Approximate values: calculated results with some random noise added.

System: a vacancy on the nitrogen sublattice complexed with beryllium substituting for aluminum in w-aluminium nitride; functional: approximate PBE0; (+2/+1) thermodynamic transition level above the valence band edge: about 1.92 eV.
The approximate PBE0 prediction for the (+1/0) thermodynamic transition level above the valence band edge of aluminum substituting for silicon in tetragonal zirconium(IV) silicate (I4_1/amd) is about 0.55 eV.
Within approximate hybrid DFT (HSE06), the (+1/-1) thermodynamic transition level above the valence band edge for S on O's site next to interstitial H in α-quartz SiO2 (P3221) comes to about 4.86 eV.
Approximate r2SCAN+rVV10 with HSE06 band edges puts the conduction band offset of BN with respect to SiGe for hexagonal BN (0001) grown on SiGe (110) at about 2.44 eV.
If approximate hybrid DFT (HSE06) is used for a fluorine self-interstitial complexed with a vacancy on the calcium sublattice in cubic calcium difluoride (remark: the host may rearrange around v_Ca(0)), the resulting binding energy of the complex (positive = bound) for neutral defects is about 0.87 eV.
Within approximate DFT (r2SCAN), the migration barrier ΔEm in all three dimensions (upper limit) for iron hopping between interstitial positions in rutile germanium(IV) oxide (q=+2) (remark: At the highest saddle the closed shell isn't the lowest electronic state; If the spin changes on the way, to 4 unpaired electrons, the barrier in r2SCAN could be as low as 0.62 eV; If the spin changes on the way, to 2 unpaired electrons, the barrier in r2SCAN in the smaller cell could be as low as 1.18 eV) comes to about 2.94 eV.
This section concerns Mg on Hf's site next to N on O's site in HfZrO4 (Pc, an ordered alloy), whose (-1/-3) thermodynamic transition level above the valence band edge in approximate PBE0 is 3.0 eV.
Approximate hybrid DFT (HSE06) puts the metastable (+1/0) thermodynamic transition level below the conduction band edge for tantalum substituting for hafnium complexed with carbon substituting for oxygen in monoclinic hafnium zirconate (Pc, an ordered alloy) at 2.79 eV.
Q: What is the approximate DFT (r2SCAN) segregation energy per defect for a Σ7(123) grain boundary in Mo with S in hole 1? A: -2.68 eV.
Within approximate DFT (r2SCAN), the energy of the lowest-lying structure found with net charge -1 and pair distance 3.23 Å, referenced to the closest pair for Li on Ga's site next to O on N's site in wurtzite GaN (P63mc) comes to 0.85 eV.
